- TlOH·H2O [C2/m], (110) surface: ML-r2SCAN+rVV10 surface formation energy 0.24 J/m^2
- PdZn4 [I4/m, no. 87], (101) facet: ML-DFT-r2SCAN surface formation energy 1.16 J/m^2
- Tc2ReC3 [P-6m2], (20-23) surface: ML-DFT-r2SCAN surface formation energy 3.64 J/m^2
- GaSrGe [I-42d, no. 122], (110) facet: ML-DFT-r2SCAN surface formation energy 0.65 J/m^2
- Fe6Ge2B [Fm-3m, no. 225], (111) facet: ML-DFT-r2SCAN surface formation energy 1.61 J/m^2
- CoMgN [P42/mmc, no. 131], (100) facet: ML-DFT-r2SCAN surface formation energy 1.58 J/m^2
- CsGeCl3 [P212121], (012) surface: ML-DFT-r2SCAN surface formation energy 0.10 J/m^2
- Cu9Sc4BS9 [R-3m, no. 166], (01-15) facet: ML-DFT-r2SCAN surface formation energy 0.50 J/m^2
- CaPoO3 [Pna21, no. 33], (210) facet: ML-DFT-r2SCAN surface formation energy 0.70 J/m^2
- IrNiLaGe2 [I-4m2, no. 119], (116) facet: ML-DFT-r2SCAN surface formation energy 1.16 J/m^2
- La5Ge2Te [I4/mcm, no. 140], (001) facet: ML-DFT-r2SCAN surface formation energy 0.63 J/m^2
- CoSc2Si2 [C2/m, no. 12], (20-1) facet: ML-DFT-r2SCAN surface formation energy 1.27 J/m^2